# Output of a DFT surrogate for possibly hypothetical materials

Q: What does ML-DFT-r2SCAN give for Sm2O2(HfN2) (P-3m1) (at 300 K)?
A: The lattice thermal conductivity (kL) is 8.8 W/m-K.

Q: What does ML-DFT-r2SCAN give for C14H19ClO (Fmmm)?
A: The largest phonon band gap is 1302 cm⁻¹.

Task: estimate the ML-r²SCAN+U+rVV10 result for Fe3Sb2Se4Br4 (Cmce).
Answer: magnetic energy difference ΔE = E_other − EFM (lowest-energy other order) -51 meV per magnetic atom

Task: estimate the ML-DFT-r2SCAN result for Al3MoTm2 (R-3m).
Answer: lowest free-carrier plasma energy 3.15 eV